Properties predicted by machine learning (not first-principles results):

| compound | symmetry | theory | efficiency of an ideal solar cell 0.5 μm thick by direct absorption [%] |
|---|---|---|---|
| Zn2O(SO4) | C2/m | ML-r2SCAN shifted to the HSE06 gap | 0.1 |
| monoclinic V2ScAgO7 | #14 | ML-r2SCAN shifted to the HSE06 gap | 0.8 |
| cubic IrKCs2Cl6 | #225 | ML-r2SCAN+rVV10 shifted to the HSE06 gap | 0.0 |
| triclinic C16H26FeSe2Si2 | #2 | ML-r2SCAN+rVV10 shifted to the HSE06 gap | 0.0 |
| LaBi3V4O16 | C222 | ML-r2SCAN shifted to the HSE06 gap | 0.1 |
| trigonal PtMg2NaH8 | #164 | ML-r2SCAN shifted to the HSE06 gap | 1.7 |
| triclinic C10H15N9Ge | #2 | ML-r2SCAN+rVV10 shifted to the HSE06 gap | 0.0 |
| triclinic RbAgCr2O8 | #2 | ML-r2SCAN shifted to the HSE06 gap | 15.2 |